Learned estimates of DFT results

Task: estimate the ML-r2SCAN result for Sc7GeCoO8 (space group F-43m).
Answer: zero-point energy 60 meV/atom

Task: estimate the ML-r2SCAN result for Mn3C (trimanganese carbide) (space group Pnma, no. 62).
Answer: zero-point energy 50 meV/atom

Q: What does ML-r²SCAN+rVV10 give for FeH4C5N3O (space group P-1, no. 2)?
A: The zero-point energy is 179 meV/atom.

Q: What does ML-r²SCAN+rVV10 give for Pb3O2(SO3) (space group Cmc21)?
A: The zero-point energy is 59 meV/atom.

Q: What does ML-r2SCAN give for CaMg2WN4 (space group Pmn21)?
A: The zero-point energy is 75 meV/atom.

Task: estimate the ML-r2SCAN result for Sr3CaO4 (space group Pm-3m).
Answer: zero-point energy 42 meV/atom

Task: estimate the ML-r²SCAN+rVV10 result for BeAg2GeO4 (space group P3, no. 143).
Answer: zero-point energy 68 meV/atom

Task: estimate the ML-r2SCAN result for Fe2DyB4P (space group R3m, no. 160).
Answer: zero-point energy 78 meV/atom

Task: estimate the ML-r²SCAN+U result for YMn2Mg5 (space group Pbam).
Answer: zero-point energy 33 meV/atom

Q: What does ML-r²SCAN+rVV10 give for BiPS4 (bismuth tetrathiophosphate) (space group P-1, no. 2)?
A: The zero-point energy is 44 meV/atom.

Task: estimate the ML-r2SCAN result for AgCoPtO4 (space group C2/m).
Answer: zero-point energy 71 meV/atom

Q: What does ML-r2SCAN give for NpHS (space group P-6m2)?
A: The zero-point energy is 80 meV/atom.

Q: What does ML-r²SCAN+rVV10 give for AcLi6Sb3 (space group Immm, no. 71)?
A: The zero-point energy is 39 meV/atom.

Q: What does ML-r2SCAN give for BaNb2Pd (space group Cmcm)?
A: The zero-point energy is 22 meV/atom.

Task: estimate the ML-r2SCAN result for SnAgZr (space group P63mc, no. 186).
Answer: zero-point energy 23 meV/atom

Task: estimate the ML-r2SCAN result for Sr3LaGe8Ir4 (space group Cmm2).
Answer: zero-point energy 26 meV/atom